1. Na2MgGeS4 (I-4, tetragonal): ML-r2SCAN+rVV10 G 10 GPa
2. La18CdNi2Te15 (P6_3/mmc, hexagonal): ML-r2SCAN+rVV10 G 28 GPa
3. V4Rh2Pt3 (C2/m, monoclinic): ML-DFT-r2SCAN G 109 GPa
4. Ag7ZnF12 (R-3, rhombohedral): ML-r2SCAN+U G 10 GPa
5. Cr3Zn (P6_3/mmc, hexagonal): ML-DFT-r2SCAN G 72 GPa
6. Pd8Al2S (C2/m, monoclinic): ML-DFT-r2SCAN G 38 GPa
7. La3Si6N11 (Pmmn, orthorhombic): ML-DFT-r2SCAN G 101 GPa
8. SrNi2Al5 (Immm): ML-DFT-r2SCAN G 61 GPa
9. K3ThTe4 (P-43m, cubic): ML-r2SCAN+rVV10 G 7 GPa
10. CaIn5Co2Si2Ge2 (Pmmn, orthorhombic): ML-DFT-PBEsol G 42 GPa
11. In3MoO6 (P-1, triclinic): ML-r2SCAN+U G 63 GPa
12. Zn4Ag5Rh15Au8 (I4/mcm): ML-DFT-r2SCAN G 54 GPa